## lanthanum rhodium platinum phosphide (LaRhPtP) (space group R-3m)
ML-r2SCAN, quasi-harmonic to first order results
mean linear thermal expansion coefficient at 300 K from r2SCAN: 9.4 ppm/°C

## GeSb2S4 (space group R-3m)
ML-r2SCAN+rVV10 results
mean linear CTE at 300 K: 21.9 ppm/°C

## AcZnGa3As2S10 (space group I-4)
ML-r2SCAN, quasi-harmonic to first order results
mean linear thermal expansion coefficient at 300 K from r2SCAN: 9.4 ppm/°C

## SnC (space group P21/m)
ML-r2SCAN results
mean linear CTE at 300 K: 7.5 ppm/°C

## Ti4SiSnGe2 (space group P2_1/m)
ML-r2SCAN results
mean linear CTE at 300 K: 10.0 ppm/°C

## RbO2 (space group I4/mmm)
ML-r2SCAN+U results
mean linear CTE at 300 K: 35.0 ppm/°C

## zinc zirconium oxide (Zn2Zr3O8) (space group P4_332)
ML-r2SCAN, quasi-harmonic to first order results
mean linear thermal expansion coefficient at 300 K from r2SCAN: 5.1 ppm/°C

## strontium aluminum oxide (SrAl4O7) (space group C2/c)
ML-r2SCAN, quasi-harmonic to first order results
mean linear thermal expansion coefficient at 300 K from r2SCAN: 2.9 ppm/°C

## CaCd7O8 (space group Cm)
ML-r2SCAN results
mean linear CTE at 300 K: 2.8 ppm/°C

## silver scandium oxide (AgScO2) (space group R-3m)
ML-r2SCAN results
mean linear CTE at 300 K: 5.6 ppm/°C

## ZrIrSbO6 (space group P42nm)
ML-r2SCAN, quasi-harmonic to first order results
mean linear thermal expansion coefficient at 300 K from r2SCAN: 3.0 ppm/°C

## Al3B5 (space group R-3m)
ML-r2SCAN, quasi-harmonic to first order results
mean linear thermal expansion coefficient at 300 K from r2SCAN: 9.9 ppm/°C

## C17H13ClN2O (space group P-1)
ML-r2SCAN results
mean linear CTE at 300 K: 21.2 ppm/°C

## AlRu3 intermetallic (space group Pm-3m)
ML-r2SCAN results
mean linear CTE at 300 K: 8.4 ppm/°C

## hafnium aluminum carbide (HfAl4C4) (space group P-3m1)
ML-r2SCAN results
mean linear CTE at 300 K: 5.9 ppm/°C

## ordered Al0.5Sc1.5N (space group P6_3/mmc)
ML-r2SCAN, quasi-harmonic to first order results
mean linear thermal expansion coefficient at 300 K from r2SCAN: 8.6 ppm/°C

## TiMoZn2 intermetallic (space group Pnma)
ML-r2SCAN results
mean linear CTE at 300 K: 10.3 ppm/°C

## cobalt rhenium tungsten nitride (Co6Re10W5N12) (space group C2/m)
ML-r2SCAN, quasi-harmonic to first order results
mean linear thermal expansion coefficient at 300 K from r2SCAN: 5.2 ppm/°C

## CoNi3P2 (space group Ibam)
ML-r2SCAN results
mean linear CTE at 300 K: 11.2 ppm/°C

## Ni8GeAs2 (space group C2/m)
ML-r2SCAN results
mean linear CTE at 300 K: 13.6 ppm/°C

## scandium silicide (Sc3Si) (space group I4/mmm)
ML-r2SCAN, quasi-harmonic to first order results
mean linear thermal expansion coefficient at 300 K from r2SCAN: 11.1 ppm/°C

## LaInTeO6 (space group P-6c2)
ML-r2SCAN, quasi-harmonic to first order results
mean linear thermal expansion coefficient at 300 K from r2SCAN: 4.4 ppm/°C

## Sn3O3N2 (space group Cmcm)
ML-r2SCAN, quasi-harmonic to first order results
mean linear thermal expansion coefficient at 300 K from r2SCAN: 4.0 ppm/°C

## NaScSiO4 (space group Pnma)
ML-r2SCAN results
mean linear CTE at 300 K: 9.3 ppm/°C

## GaSi3N8 (space group P-31m)
ML-r2SCAN, quasi-harmonic to first order results
mean linear thermal expansion coefficient at 300 K from r2SCAN: 4.6 ppm/°C

## manganese indium carbide (Mn6In2C) (space group Fm-3m)
ML-r2SCAN, quasi-harmonic to first order results
mean linear thermal expansion coefficient at 300 K from r2SCAN: 13.7 ppm/°C

## Co2FeCu intermetallic (space group Fm-3m)
ML-r2SCAN results
mean linear CTE at 300 K: 11.4 ppm/°C

## CuAsSe2 (space group I-42d)
ML-r2SCAN results
mean linear CTE at 300 K: 11.5 ppm/°C

## CaTi2V3O6 (space group C2/m)
ML-r2SCAN, quasi-harmonic to first order results
mean linear thermal expansion coefficient at 300 K from r2SCAN: 8.0 ppm/°C

## hafnium silicide (HfSi) (space group Pnma)
ML-r2SCAN, quasi-harmonic to first order results
mean linear thermal expansion coefficient at 300 K from r2SCAN: 7.3 ppm/°C

## vanadium beryllium silicide (V2Be3Si) (space group P6/mmm)
ML-r2SCAN, quasi-harmonic to first order results
mean linear thermal expansion coefficient at 300 K from r2SCAN: 8.0 ppm/°C

## MnCr2Co6Pd6C3 (space group P4/mmm)
ML-r2SCAN results
mean linear CTE at 300 K: 10.9 ppm/°C